Bi2MgSe4 (bismuth magnesium selenide) (space group Imma, #74) by ML-r²SCAN with spin–orbit coupling => linear spin-splitting coefficient of the conduction band 0.0000 eV Å
Li14As2O3N6 (space group P-3, #147) by ML-r²SCAN with spin–orbit coupling => linear spin-splitting coefficient of the conduction band 0.0000 eV Å
Sr2CaCrO6 (strontium calcium chromium oxide) (space group Fm-3m, #225) by ML-r²SCAN with spin–orbit coupling => linear spin-splitting coefficient of the conduction band 0.0000 eV Å
AlAsSe3 (space group C2/m) by ML-r²SCAN with spin–orbit coupling => linear spin-splitting coefficient of the conduction band 0.0000 eV Å
Tl2Ga6MoSe6O9 (space group P21/m, #11) by ML-r²SCAN with spin–orbit coupling => linear spin-splitting coefficient of the conduction band 0.0000 eV Å
Bi2Mo3O10(TeO3)2 (space group C2/c, #15) by ML-r²SCAN with spin–orbit coupling => linear spin-splitting coefficient of the conduction band 0.0000 eV Å
Ca4YScAg2Po8 (space group P21, #4) by ML-r²SCAN with spin–orbit coupling => linear spin-splitting coefficient of the conduction band 0.3104 eV Å
SrCa3MgF10 (strontium calcium magnesium fluoride) (space group Amm2, #38) by ML-r²SCAN with spin–orbit coupling => linear spin-splitting coefficient of the conduction band 0.0595 eV Å
SrB2Se4 (space group Cc) by ML-r²SCAN with spin–orbit coupling => linear spin-splitting coefficient of the conduction band 0.1235 eV Å
C20Cl8F10O4 (space group P-1) by ML-r²SCAN with spin–orbit coupling => linear spin-splitting coefficient of the conduction band 0.0000 eV Å
BaMgO2 (barium magnesium oxide) (space group Cmcm, #63) by ML-r²SCAN with spin–orbit coupling => linear spin-splitting coefficient of the conduction band 0.0000 eV Å
K2USO7 (space group P21/c, #14) by ML-r²SCAN with spin–orbit coupling => linear spin-splitting coefficient of the conduction band 0.0000 eV Å
ordered Cs2AgSb0.5P0.5 (space group Amm2, #38) by ML-r²SCAN with spin–orbit coupling => linear spin-splitting coefficient of the conduction band 0.1223 eV Å
Na2RbLuSb2 (sodium rubidium lutetium antimonide) (space group Ibam, #72) by ML-r²SCAN with spin–orbit coupling => linear spin-splitting coefficient of the conduction band 0.0000 eV Å
TlSbS2 (space group P21/m, #11) by ML-r²SCAN with spin–orbit coupling => linear spin-splitting coefficient of the conduction band 0.0000 eV Å
Ca6SeS5 (space group C2/m, #12) by ML-r²SCAN with spin–orbit coupling => linear spin-splitting coefficient of the conduction band 0.0000 eV Å
KRbBeI4 (potassium rubidium beryllium iodide) (space group P21/m, #11) by ML-r²SCAN with spin–orbit coupling => linear spin-splitting coefficient of the conduction band 0.0000 eV Å
BaGeO2 (space group C2/c, #15) by ML-r²SCAN with spin–orbit coupling => linear spin-splitting coefficient of the conduction band 0.0000 eV Å
Cs2CaSn3HgS5 (space group P21/c, #14) by ML-r²SCAN with spin–orbit coupling => linear spin-splitting coefficient of the conduction band 0.0000 eV Å
SrLa2ThO6 (strontium lanthanum thorium oxide) (space group P21/c, #14) by ML-r²SCAN with spin–orbit coupling => linear spin-splitting coefficient of the conduction band 0.0000 eV Å
AgTlThCl6 (silver thallium thorium chloride) (space group C222, #21) by ML-r²SCAN with spin–orbit coupling => linear spin-splitting coefficient of the conduction band 0.2359 eV Å
LiWO3Cl (space group C2/m, #12) by ML-r²SCAN with spin–orbit coupling => linear spin-splitting coefficient of the conduction band 0.0000 eV Å
ordered BaZr0.5Ti0.5B2O6 (space group Amm2, #38) by ML-r²SCAN with spin–orbit coupling => linear spin-splitting coefficient of the conduction band 0.0542 eV Å
AgNiF5 (silver nickel fluoride) (space group P-1, #2) by ML-r²SCAN with spin–orbit coupling => linear spin-splitting coefficient of the conduction band 0.0000 eV Å